Calculated results with some random noise added

According to approximate HSE06, one Si atom in an interstitial position as a nearest neighbour of Ge on the Si sublattice in Si-I has a depth of the +2/0 level below the CBM of 0.53 eV.

At the approximate HSE06 level, the N-on-O substitution paired with Sc occupying one Hf site at nearest-neighbour distance in HfZrO4 (space group Pc) (an ordered alloy) shows a +1/0 transition level relative to the CBM (downward) of 3.82 eV.

At the approximate HSE06 level, the V_Al-V_N complex in wurtzite AlN (remark: v_Al can rearrange into a lower defect) shows a binding energy for all-neutral constituents of 5.32 eV.

According to approximate HSE06, Mg at a site normally held by Si paired with substitutional F on the O site at nearest-neighbour distance in quartz (SiO2) (space group P3221) (remark: the host may rearrange around F_O–Mg_Si(+1)) has a transition level above valence band (+1/0) of 1.16 eV.

At the approximate HSE06 level, the first-neighbour pair formed by Ga on the Zr sublattice and Ca on the Zr sublattice in monoclinic ZrO2 (space group P21/c) shows a binding energy when E_F lies at mid-gap of 0.32 eV.

At the approximate HSE06 level, H at an interstitial site and the Hf-on-Al substitution side by side in sapphire (Al2O3) shows a pair binding energy at total charge +2 of -0.38 eV.

At the approximate HSE06 level, Mg replacing a Ga atom beside Fe on the Ga site in β-Ga2O3 shows a fixed-charge binding energy (q = -1) of 0.29 eV.

According to approximate HSE06, Ti on Hf's site next to interstitial F in monoclinic HfO2 (remark: the host may rearrange around Ti_Hf–F_i(0); Ti_Hf–F_i can rearrange into a lower defect) has a 0/-1 level below the conduction band minimum of 4.57 eV.

According to approximate r2SCAN, W migration by the interstitial mechanism in SiC (space group P63mc) (4H, charge 0) has a diffusion barrier (within the (0 0 1) plane) of 3.01 eV.

According to approximate HSE06, Cu on Zn's site next to F on O's site in wurtzite ZnO (space group P63mc) has a Fermi-level-dependent binding energy at mid-gap of 0.11 eV.

According to approximate r2SCAN, Zr on Ti moving with a neighbouring V_Ti in Ti (hcp) has a rate-limiting migration barrier (in all three dimensions) of 0.51 eV.

At the approximate HSE06 level, the nearest-neighbour configuration of the S-on-C substitution and Si at a site normally held by C in C (space group Fd-3m) shows a binding energy evaluated at mid-gap of -0.69 eV.

At the approximate HSE06 level, a complex of the F-on-O substitution and a single Hf vacancy at nearest-neighbour separation in hafnon (HfSiO4) (remark: F_O–v_Hf(-5) has rearranged away from the named sites; the host may rearrange around F_O–v_Hf(-5); F_O–v_Hf(-5) may not be converged; the host may rearrange around F_O(-1); v_Hf(-4) may not be converged) shows a charge-conserving binding energy for F_O(-1) + v_Hf(-4) → F_O–v_Hf(-5) of -0.53 eV.

According to approximate r2SCAN, the interstitial Pd atom carrying total charge 0 in zinc-blende ZnTe has a hopping barrier for long-range diffusion (in all three dimensions) of 0.06 eV.

According to approximate HSE06, the first-neighbour pair formed by a single Zn atom replacing In and one Mg atom in place of a host In atom in c-In2O3 has a fixed-charge binding energy (q = 0) of 1.4 eV.

At the approximate HSE06 level, the 1NN complex of Mg on the Al sublattice with Sr at a site normally held by La in rhombohedral LaAlO3 (space group R-3c) shows a binding energy of the complex formed via Mg_Al(0) + Sr_La(0) → Mg_Al–Sr_La(0) of 0.42 eV.

At the approximate r2SCAN level, the C interstitial carrying total charge +4 in rutile GeO2 shows an energy barrier for diffusion (excluding formation) (along [0 0 1]) of 1.89 eV.

At the approximate HSE06 level, a complex of nitrogen in place of one selenium atom and a vacancy on the selenium site in 2H-WSe2 (space group P63/mmc) shows a location of ε(0/-1) above the valence band edge of 1.03 eV.

According to approximate HSE06, N substituting for P and N substituting for P on neighbouring sites in zinc-blende GaP has a binding energy (positive if they attract) (between neutral defects) of -0.13 eV.

At the approximate HSE06 level, the H_i-O_i pair in β-Si3N4 (remark: the host may rearrange around H_i–O_i(-1); the host may rearrange around O_i(-2)) shows a binding energy (positive if they attract) (H_i(+1) + O_i(-2) → H_i–O_i(-1)) of 2.89 eV.

According to approximate HSE06, F on N's site next to Mn on Ga's site in wurtzite GaN has a binding energy (positive if they attract) (F_N(+2) + Mn_Ga(-1) → F_N–Mn_Ga(+1)) of 1.59 eV.

At the approximate r2SCAN level, B_int in charge state -1 in MoS2 (bulk 2H) shows a migration barrier (within the (0 0 1) plane) of 1.19 eV.

According to approximate r2SCAN, the As interstitial in charge state +3 in rock-salt MgO has a migration barrier (in all three dimensions) of 1.52 eV.

According to approximate HSE06, substitutional silver on the cadmium sublattice paired with indium substituting for cadmium in zinc-blende CdTe has a binding energy (positive if they attract) (between neutral defects) of 2.11 eV.

At the approximate HSE06 level, a complex of O in place of one P atom and a missing P atom in zinc-blende InP (remark: the host may rearrange around O_P–v_P(0)) shows a binding energy (positive if they attract) (O_P(+1) + v_P(-1) → O_P–v_P(0)) of 0.93 eV.

At the approximate HSE06 level, mobile interstitial Hf [+4] in garnet Y3Al5O12 (remark: r2SCAN's barrier changed by -0.31 eV from the smaller supercell to the larger, so it may not be converged in the cell's size; In r2SCAN a form with the displaced host atom further from the guest, or the host further rearranged, lies up to 0.2 eV below the lowest compact form) shows a migration energy (in all three dimensions) of 2.2 eV.

According to approximate r2SCAN, mobile interstitial Cu with charge +1 in ZnS (zinc-blende) has a migration barrier (in all three dimensions) of 0.65 eV.

At the approximate HSE06 level, the Nb_W-H_i complex in tungstenite (WS2) (space group P63/mmc) shows a binding energy of the 0 complex of 0.88 eV.

At the approximate r2SCAN level, interstitial Ti, q = +4 in wurtzite BeO (remark: In r2SCAN another form that isn't compact lies up to 0.1 eV below the one that the barrier counts from) shows a diffusion barrier (within the (0 0 1) plane) of 2.08 eV.